Here, Co3 O12 Pt3 Te1 Yb2 has an ML-estimated static relative permittivity of 13.4.